* BaB2C2 [I4/mcm]: ML-r²SCAN effective mass of the electron polaron 0.54 m₀
* BaAg6F8 [Cmc21, orthorhombic]: ML-r²SCAN effective mass of the electron polaron 1.19 m₀
* Cs2Be2AsP [P-1, triclinic]: ML-r2SCAN+rVV10 and r2SCAN effective mass of the electron polaron 1.08 m₀
* BiIn2GaS6 [P21/m]: ML-r2SCAN+rVV10 and r2SCAN effective mass of the electron polaron 0.62 m₀
* MgBe4CdHg4Se10 [P2]: ML-r2SCAN+rVV10 and r2SCAN effective mass of the electron polaron 0.149 m₀
* Ba3MnU2S9 [P-3m1, trigonal]: ML-r2SCAN+rVV10 and r2SCAN effective mass of the electron polaron 2.31 m₀
* Ca2HgO2Br2 [C2/m, monoclinic]: ML-r²SCAN effective mass of the electron polaron 0.97 m₀
* RbLi2P [Pmmn, orthorhombic]: ML-r²SCAN effective mass of the electron polaron 0.333 m₀
* Na2OsF7 [C2/m, monoclinic]: ML-r²SCAN effective mass of the electron polaron 14.0 m₀
* Sr2Zn6Ge3RhO15 [Cmme, orthorhombic]: ML-r²SCAN effective mass of the electron polaron 0.63 m₀
* MgAlH5 [P21/c, monoclinic]: ML-r²SCAN effective mass of the electron polaron 0.69 m₀
* Cd4Al6O12Se [I-43m, cubic]: ML-r²SCAN effective mass of the electron polaron 0.54 m₀
* ZnSc2S4 [Aea2]: ML-r²SCAN effective mass of the electron polaron 0.74 m₀
* CdIn2Ge4N8 [I-42m]: ML-r²SCAN effective mass of the electron polaron 0.168 m₀
* Ca2TeS [I-42d]: ML-r2SCAN+rVV10 and r2SCAN effective mass of the electron polaron 0.72 m₀
* LiScO2 [R-3m]: ML-r²SCAN effective mass of the electron polaron 2.03 m₀
* AgZn2GaSe2S2 [Cm]: ML-r2SCAN+rVV10 and r2SCAN effective mass of the electron polaron 0.152 m₀
* Al2Ge7Se [I-4m2, tetragonal]: ML-r2SCAN+rVV10 and r2SCAN effective mass of the electron polaron 0.182 m₀
* Ba4Cu2O7 [R-3m]: ML-r²SCAN effective mass of the electron polaron 10.1 m₀
* Cu2SiSe3 [Cmc21]: ML-r²SCAN effective mass of the electron polaron 0.135 m₀
* K3Al(AsO4)2 [P21, monoclinic]: ML-r²SCAN effective mass of the electron polaron 1.23 m₀
* BiIn2BS6 [P21/m, monoclinic]: ML-r2SCAN+rVV10 and r2SCAN effective mass of the electron polaron 0.76 m₀
* PtAu2F8 [P21/c, monoclinic]: ML-r²SCAN effective mass of the electron polaron 4.3 m₀
* Rb3ScF6 [Fm-3m, cubic]: ML-r²SCAN effective mass of the electron polaron 2.14 m₀